ML-r²SCAN+rVV10 gives BaPd(010) [Cmcm]/Ba<sub>3</sub>SnO(100) [Pm-3m] a work function difference (film minus the substrate) of -0.83 eV.
ML-r²SCAN+rVV10 gives CoSn<sub>2</sub>(101) [I4/mcm]/Zr<sub>3</sub>Te(110) [I-4] a work function difference (film minus the substrate) of 0.92 eV.
ML-r²SCAN+rVV10 gives Pm-3m ScRh3(100) on P42/mnm RuO2(100) a work function difference (film minus the substrate) of -1.34 eV.
ML-r²SCAN+rVV10 predicts that La(111) [Fm-3m]/TaTe<sub>4</sub>(100) [P4/mcc] has a work function difference (film minus the substrate) of -1.56 eV.
ML-r²SCAN+rVV10 gives NbAs(103) [I4<sub>1</sub>md]/Hf<sub>3</sub>Al<sub>3</sub>C<sub>5</sub>(0001) [P6<sub>3</sub>/mmc] a work function difference (film minus the substrate) of 1.89 eV.
ML-r²SCAN+rVV10 gives YSi<sub>2</sub>(103) [I4<sub>1</sub>/amd]/YSi<sub>2</sub>(001) [I4<sub>1</sub>/amd] a work function difference (film minus the substrate) of -0.24 eV.
ML-r²SCAN+rVV10 predicts that Cu<sub>3</sub>Sn(100) [Pmmn]/WC(11-20) [P-6m2] has a work function difference (film minus the substrate) of -0.02 eV.
ML-r²SCAN+rVV10 gives ZrH<sub>2</sub>(101) [I4/mmm]/TiSi<sub>2</sub>(010) [Fddd], coincidence cell 3 a work function difference (film minus the substrate) of -0.66 eV.
ML-r²SCAN+rVV10 gives LaS(100) [Fm-3m]/Sc<sub>2</sub>C(0001) [P-3m1] a work function difference (film minus the substrate) of -2.17 eV.
ML-r²SCAN+rVV10 gives P21/c MoO2(100) on Pm-3n Nb3Ge(100) a work function difference (film minus the substrate) of 0.63 eV.
ML-r²SCAN+rVV10 predicts that I4/mcm Ta2B(001) on I4/mmm In(101) has a work function difference (film minus the substrate) of 1.03 eV.
ML-r²SCAN+rVV10 gives ScS(100) [Fm-3m]/Cu<sub>3</sub>Sn(100) [Pmmn] a work function difference (film minus the substrate) of -2.02 eV.
ML-r²SCAN+rVV10 predicts that Fm-3m ThSe(100) on P63/mmc Ru(0001) has a work function difference (film minus the substrate) of -2.53 eV.
ML-r²SCAN+rVV10 gives NbN(10-11) [P-6m2]/ZrH<sub>2</sub>(101) [I4/mmm], coincidence cell 2 a work function difference (film minus the substrate) of -0.07 eV.
ML-r²SCAN+rVV10 gives Ni<sub>3</sub>Se<sub>2</sub>(10-11) [R32]/TiSi<sub>2</sub>(001) [Fddd] a work function difference (film minus the substrate) of 1.05 eV.
ML-r²SCAN+rVV10 predicts that Ir<sub>2</sub>P(111) [Fm-3m]/NiTe<sub>2</sub>(0001) [P-3m1] has a work function difference (film minus the substrate) of 0.35 eV.
ML-r²SCAN+rVV10 predicts that ZrB<sub>12</sub>(100) [Fm-3m]/ZrAl<sub>3</sub>(001) [I4/mmm] has a work function difference (film minus the substrate) of 0.56 eV.
ML-r²SCAN+rVV10 gives Ti<sub>3</sub>Se<sub>4</sub>(11-20) [P6<sub>3</sub>/m]/ScPd<sub>3</sub>(111) [Pm-3m] a work function difference (film minus the substrate) of -0.19 eV.
ML-r²SCAN+rVV10 gives ZrSiS(001) [P4/nmm]/FePd(100) [P4/mmm] a work function difference (film minus the substrate) of 0.67 eV.
ML-r²SCAN+rVV10 gives TiN(100) [Fm-3m]/Zn(0001) [P6<sub>3</sub>/mmc] a work function difference (film minus the substrate) of -1.39 eV.
ML-r²SCAN+rVV10 gives La(111) [Fm-3m]/W(100) [Pm-3n], coincidence cell 2 a work function difference (film minus the substrate) of -1.72 eV.
ML-r²SCAN+rVV10 gives Fd-3m NdPt2(111) on I41md NbP(001) a work function difference (film minus the substrate) of -0.16 eV.
ML-r²SCAN+rVV10 predicts that Pm-3n Nb3Au(100) on Im-3m Ta(110) has a work function difference (film minus the substrate) of -0.75 eV.
ML-r²SCAN+rVV10 gives P-3m1 Co2AlSi2(01-11) on Fm-3m La(110) a work function difference (film minus the substrate) of 1.77 eV.